# Predictions of a model fitted to DFT for possibly hypothetical materials

According to ML-r2SCAN, NiMnO2 in R-3m has an E of 219 GPa.

At the ML-r2SCAN+U level, Ba5Cr5S14 in P-3m1 shows an E of 53 GPa.

At the ML-r2SCAN+rVV10 level, Y2Cu2Ag4SbTe3 in Fmmm shows an E of 58 GPa.

At the ML-r2SCAN level, V24Sn4Pd3Pt in Pm-3 shows an E of 206 GPa.

According to ML-r2SCAN, La3IrPt2 in C2/m has an E of 72 GPa.

According to ML-r2SCAN+D4, Cd7Cr22S40 in C2 has an E of 95 GPa.

According to ML-r2SCAN, NpMn3ZnAs2 in R-3m has an E of 87 GPa.

At the ML-PBEsol level, Hf2GeN in Immm shows an E of 217 GPa.

According to ML-r2SCAN, Ba2RhPdSn4 in Amm2 has an E of 61 GPa.

According to ML-r2SCAN, Na4Li(CN2)2(N3) in I4/mmm has an E of 57 GPa.

According to ML-r2SCAN, Fr2NaYCl6 in P-1 has an E of 26.9 GPa.

At the ML-r2SCAN level, Ca2RhZn5 in I4/mmm shows an E of 66 GPa.

According to ML-r2SCAN+rVV10, radium selenide (RaSe) in Fm-3m has an E of 53 GPa.

At the ML-r2SCAN level, NaKBe3O4 in P-1 shows an E of 132 GPa.

At the ML-r2SCAN+rVV10 level, Cs2KNp2Pt9S13 in Cm shows an E of 50 GPa.

At the ML-r2SCAN level, Sc4Ag3Al in P4/mmm shows an E of 95 GPa.

At the ML-r2SCAN level, Y3MgNiPd3 in I4/mmm shows an E of 78 GPa.

At the ML-r2SCAN level, In4GeS4 in F-43m shows an E of 47.1 GPa.

At the ML-r2SCAN level, Zr2IrZn3Ga4 in P-4m2 shows an E of 139 GPa.

At the ML-r2SCAN+rVV10 level, Ru2WO7 in P2_1/c shows an E of 256 GPa.

At the ML-r2SCAN level, Si6TiNi2O16 in C2 shows an E of 151 GPa.

At the ML-r2SCAN+U+rVV10 level, Mg9GeO8(AsO4)2 in R-3m shows an E of 202 GPa.

According to ML-r2SCAN, IrRh5Zn4 in P4/mmm has an E of 226 GPa.

According to ML-r2SCAN+rVV10, SiTlO2 in R-3m has an E of 63 GPa.